triclinic SnRb$_{2}$Se$_{2}$S (P-1) | ML-r2SCAN+rVV10 | shear elastic modulus: 6.8 GPa
hexagonal HgCu$_{3}$ZnTlS$_{4}$ (P6$_{3}$mc), Cr$_{\mathrm{Zn}}$ | ML-r2SCAN with HSE06 band edges (remark: further charges may be stable) | (0/-1) level relative to the valence band maximum: 1.08 eV
tetragonal ZnTa$_{2}$ (I4/mcm), Zn–Ta exchange defect, charge: 0 | ML-DFT (r2SCAN) | E$_{f}$ (close antisite pair): 2.33 eV
tetragonal Mo$_{2}$InLa$_{2}$BaPSe (P4/mmm) | ML-DFT (r2SCAN) | E$_{f}$: -0.96 eV atom⁻¹
monoclinic ScNaBaTe$_{3}$ (P2$_{1}$/m) | ML-hybrid DFT (HSE06) | estimated energy gap: 1.43 eV
orthorhombic BaCo$_{2}$VY (Imm2) | ML-DFT (r2SCAN) | estimated energy gap: 0.00 eV
cubic Ni$_{2}$ScZr$_{3}$C (Fd-3m) | ML-DFT (r2SCAN) | E$_{f}$: -0.53 eV atom⁻¹
orthorhombic ZnMgK$_{2}$P$_{2}$ (Ibam), P$_{\mathrm{i}}$, in the growth environment that most promotes this defect | ML-r2SCAN+rVV10 with HSE06 band edges (remark: further charges may be stable) | formation energy for E$_{F}$ in the middle of the band gap: 2.06 eV
IrBi2LiO6 (No. 14) | ML-DFT (r2SCAN) | shear elastic modulus: 43.6 GPa
orthorhombic CuPt$_{3}$Ca$_{3}$Si$_{4}$ (Pmmm) | ML-DFT (r2SCAN) | plasma energy ħω_p: 4.21 eV
cubic InAg$_{4}$Y (F-43m) | ML-DFT (r2SCAN) | bulk modulus: 92 GPa
interface of AlP with Ga$_{0.875}$Al$_{0.125}$As (substrate: GaAs(001)) | ML-HSE06 with spin–orbit coupling (remark: this method failed a lab check) | valence band step from Al$_{0.125}$Ga$_{0.875}$As to AlP: -0.86 eV
cubic OsRa$_{2}$O$_{6}$ (Fm-3m) | ML-DFT (r2SCAN) | direction-averaged coefficient of linear thermal expansion (CLTE) at 300 K: 16.0 ppm/°C
glassy Ge$_{38}$Si$_{14}$Se$_{48}$ (at.%) | ML-hybrid DFT (HSE06) (remark: a learned potential made the glass) | estimated E$_{gap}$ (excl. tail states): 1.89 eV
orthorhombic PdNi$_{3}$Mg$_{3}$ (Cmcm) | ML-DFT (r2SCAN) | estimated energy gap: 0.00 eV
SiC (100) [F-43m] grown on PbI$_{2}$ (0001) [P6$_{3}$mc] | ML-r2SCAN+rVV10 (remark: this method failed a lab check) | work of separation: 0.81 J/m²
tetragonal NdOBr (001) (P4/nmm), from the bulk band edges | ML-DFT (r2SCAN) (remark: 4f levels left out) | valence band maximum below the vacuum level: 7.38 eV
amorphous In55Zn22W13Ge10 oxide | ML-r2SCAN+rVV10 (remark: a learned potential made the glass) | formation energy: -1.83 eV atom⁻¹
Re (0001) bonded to paratellurite-type TeO$_{2}$ (100) | ML-r2SCAN+rVV10 with HSE06 band edges | n-type Schottky barrier: 2.16 eV
CaIrHf2 (Cmcm), (041) surface | ML-DFT (r2SCAN) | WF: 3.14 eV
Al$_{2}$O$_{3}$ with a largely disordered Al$_{3}$Ir overlayer | ML-DFT (r2SCAN) (remark: a learned potential made the glass; this method failed a lab check) | effective metal work function: 3.63 eV
ZrTiCu4 (Cm) | ML-DFT-PBEsol | estimated energy gap: 0.00 eV
hexagonal Rh$_{3}$Hf$_{2}$Si (10-10) (P6$_{3}$/mmc) | ML-r2SCAN+rVV10 | surface energy: 2.57 J/m²
MoSeO (P63mc), N on O's site, in the growth that favours it most | ML-r2SCAN+rVV10 with HSE06 band edges (remark: further charges may be stable) | formation energy for E$_{F}$ in the middle of the band gap: 0.64 eV